ML estimates for real and hypothetical materials:

Calculations on O6 Pt1 Sr4 (No. 167) with ML-DFT (r2SCAN) (remark: without LO-TO splitting) yield a top zone-centre optical mode of 561 1/cm. Calculations on Ti5GaSb2 (I4/mcm) with ML-DFT (r2SCAN) (remark: without LO-TO splitting) yield a top zone-centre optical mode of 339 1/cm. With ML-r²SCAN+rVV10, we obtain for Al1 As2 K2 Na1 (No. 166) (remark: without LO-TO splitting) a top zone-centre optical mode of 352 1/cm. Calculations on Be1 Ca1 Gd2 Li3 Mn3 O11 (No. 33) with ML-DFT (r2SCAN) (remark: without LO-TO splitting) yield a top zone-centre optical mode of 837 1/cm.